About these data: all values are estimated by a machine-learned model of the named method and are neither calculated nor measured. Some random noise has been added.

According to ML-predicted r2SCAN meta-GGA, the relaxed film-substrate work of separation for B-terminated CuAl2-type Mo2B(001) covered first with S at a dose of 4.9e14 cm^-2 and then with Cu(111) (remark: not checked against measurements) equals 1.02 J/m2.
What does ML-predicted r2SCAN+rVV10 give for the relaxed work of separation (cost per unit area of detaching the film, with the impurity on the more favourable face) of the interface between V(110) and orthorhombic perovskite-type LaInO3(100) containing 12.8 P atoms per square nanometre (remark: this method failed a lab check: a work of adhesion's change between two substrates)? about 1.1 J/m2.
For Au(111)/Ti-terminated 211 MAX-type Ti2SC(0001) with 6.5 F atoms per square nanometre between film and substrate (remark: this method has passed no lab check, and failed one on pairs that react), ML-predicted r2SCAN+rVV10 gives the interfacial work of separation (both surfaces relaxed, impurity retained by the one that binds it more strongly) as 1.3 J/m2.
With exchange and correlation described by ML-predicted r2SCAN meta-GGA, the relaxed film-substrate work of separation for Al(001)/TiO2(110) (rutile type) with 12.5 O atoms per square nanometre between film and substrate (remark: not checked against measurements) is about 2.5 J/m2.
The table lists the ML-predicted r2SCAN meta-GGA relaxed film-substrate work of separation for the Au(001)/CuAl2-type Ni2B(112) boundary decorated with 4.7e14 C atoms per square centimetre (remark: not checked against measurements) as about 1.7 J/m2.
What does ML-predicted r2SCAN+rVV10 give for the film-substrate work of separation (including relaxation, with the impurity remaining on the surface where it is more stable) of the interface between Re(0001) and ZrO2(-111) (baddeleyite type) containing O at an areal density of 7.5 nm^-2 (remark: this method failed a lab check: a work of adhesion's change between two substrates)? 1.0 J/m2.
For the interfacial work of separation (both surfaces relaxed, impurity retained by the one that binds it more strongly) for CuAu(101) deposited over 9.4 atoms/nm² of P on anti-CdI2-type Nb2C(01-11) (remark: this method has passed no lab check, and failed one on pairs that react), the ML-predicted r2SCAN+rVV10 value is about 1.5 J/m2.
